{"compound": "monoclinic HgCd2S3", "space_group": "Cc", "system": "Al-on-Cd substitution (Al_Cd)", "method": "ML-r2SCAN+rVV10 with HSE06 band edges", "remark": "further charges may be stable", "trap depth E_c − E_t (1+/0) [eV]": 0.01}
{"compound": "Al4(P2S6)3", "space_group": "C2", "system": "Br on S's site", "method": "ML-hybrid DFT (HSE06)", "remark": "further charges may be stable", "trap depth E_c − E_t (1+/0) [eV]": 1.27}
{"compound": "rhombohedral ordered In0.5Ga0.5P", "space_group": "R3m", "system": "antisite P on the Ga sublattice (P_Ga)", "method": "ML-hybrid DFT (HSE06)", "remark": "further charges may be stable", "trap depth E_c − E_t (1+/0) [eV]": 0.62}
{"compound": "K3BSe3", "space_group": "P21/m", "system": "F on Se's site", "method": "ML-hybrid DFT (HSE06)", "remark": "further charges may be stable", "trap depth E_c − E_t (1+/0) [eV]": 0.80}
{"compound": "monoclinic scandium pyrosilicate", "space_group": "C2/m", "system": "Hf-on-Sc substitution (Hf_Sc)", "method": "ML-r2SCAN with HSE06 band edges", "remark": "further charges may be stable", "trap depth E_c − E_t (1+/0) [eV]": 0.77}
{"compound": "tetragonal niobium(IV) oxide", "space_group": "I41/a", "system": "I-on-O substitution (I_O)", "method": "ML-hybrid DFT (HSE06)", "remark": "further charges may be stable", "trap depth E_c − E_t (1+/0) [eV]": 0.20}
{"compound": "Ca6SnO8", "space_group": "Fm-3m", "system": "F on Sn's site", "method": "ML-hybrid DFT (HSE06)", "remark": "further charges may be stable", "trap depth E_c − E_t (1+/0) [eV]": 3.49}
{"compound": "monoclinic ordered In0.75Al0.25N", "space_group": "Cm", "system": "H at an interstitial site (H_i)", "method": "ML-DD-RSH-CAM", "remark": "further charges may be stable", "trap depth E_c − E_t (1+/0) [eV]": 0.00}
{"compound": "MoTe2", "space_group": "P63/mmc", "system": "F on Te's site", "method": "ML-hybrid DFT (HSE06)", "remark": "further charges may be stable", "trap depth E_c − E_t (1+/0) [eV]": 0.65}
{"compound": "tetragonal AgBeAlTe3", "space_group": "P41212", "system": "F-on-Te substitution (F_Te)", "method": "ML-hybrid DFT (HSE06)", "remark": "further charges may be stable", "trap depth E_c − E_t (1+/0) [eV]": 1.12}
{"compound": "monoclinic Cs3Al2As3", "space_group": "P21/m", "system": "antisite As on the Al sublattice (As_Al)", "method": "ML-hybrid DFT (HSE06)", "remark": "further charges may be stable", "trap depth E_c − E_t (1+/0) [eV]": 1.46}
{"compound": "monoclinic Ca3Cu2Ni5O10", "space_group": "P21/c", "system": "N-on-O substitution (N_O)", "method": "ML-hybrid DFT (HSE06)", "remark": "further charges may be stable", "trap depth E_c − E_t (1+/0) [eV]": 2.72}